Estimates, from a fitted model

ML-estimated hardness [HV]
tetragonal Ni3B2 (P4/mbm, #127) is 1307
Co2FeC is 824
cubic Zn1.04Ga1.96O4 (Fd-3m, #227) is 1180
CeMoC2 is 1457
Sr2Er6Ni2Ge6O25 is 814
ReBr0.5Cl0.5O is 410
ScNbPd is 405
SiGe4N4 is 1131
TaNbTiSeW is 612
Nb0.5Mn2.5 is 735
RbMnF5 is 206
S0.8O0.2 is 120
Ce3Y6Si16 is 547
Gd1.84Lu0.16O3 is 820
Mn0.645Fe1.505Ir5Si2 (P4/mbm) is 828
GeBMo (Cmcm) is 1241
cubic Ta0.989Nb0.01W0.001C0.932 (Fm-3m, #225) is 1672
SrCuInO3 is 564
MoC is 2350
hexagonal Hf6Al2Fe (P-62m, #189) is 756
KW is 134
Dy5Mg5Al12Co4Si6 is 676
NiO8Cl2 is 235
cubic HoPAu (F-43m, #216) is 426